These calculated values have been blurred a little, so none is exact.

The approximate HSE06 data give the conduction band offset (Al0.5Ga0.5As less GaAs) for the junction between the Al0.5Ga0.5As layer and the underlying (001)-oriented GaAs as about 0.06 eV.
Approximate r²SCAN | the interface of Si0.5Ge0.5 grown on (110) silicon (remark: the alloy is an ordered stand-in) | conduction band offset (Si0.5Ge0.5 less Si) | -0.03 eV
The conduction band offset (GaP less Si) for the interface of GaP grown on (001) silicon, according to approximate r²SCAN, is about 0.4 eV.
The approximate r²SCAN value of the conduction band offset (Al0.5Ga0.5As less GaAs) for the interface of Al0.5Ga0.5As on GaAs(001) is about 0.29 eV.
For the junction between the In0.5Al0.5As layer and the underlying (001)-oriented In0.5Ga0.5As, the conduction band offset (In0.5Al0.5As less In0.5Ga0.5As) at the approximate HSE06 level of theory is about 0.6 eV.
Density functional theory with approximate r²SCAN puts the conduction band offset (In0.5Al0.5As less In0.5Ga0.5As) for the interface of In0.5Al0.5As on In0.5Ga0.5As(001) at about 0.67 eV.
Evaluating the conduction band offset (Al0.25Ga0.75N less GaN) for the interface of Al0.25Ga0.75N on GaN(0001) with approximate HSE06 gives about 0.4 eV.
Note that the approximate HSE06 conduction band offset (In0.5Al0.5As less InP) for the junction between the In0.5Al0.5As layer and the underlying (001)-oriented InP is about 0.14 eV.
If you need the conduction band offset (In0.5Al0.5As less InP) for the junction between the In0.5Al0.5As layer and the underlying (001)-oriented InP, approximate HSE06 gives 0.32 eV.
In the approximate r²SCAN description of the junction between the InAs layer and the underlying (001)-oriented GaSb, the conduction band offset (InAs less GaSb) is about -0.76 eV.
For the interface of In0.25Ga0.75N on GaN(0001), we find the approximate HSE06 conduction band offset (In0.25Ga0.75N less GaN) to be about -0.70 eV.
Question: For the junction between the In0.5Ga0.5P layer and the underlying (001)-oriented GaAs, what is the conduction band offset (In0.5Ga0.5P less GaAs) in approximate HSE06? Answer: about 0.30 eV.
Checked the approximate r²SCAN conduction band offset (Al0.25Ga0.75As less GaAs) for the junction between the Al0.25Ga0.75As layer and the underlying (001)-oriented GaAs and got 0.3 eV.
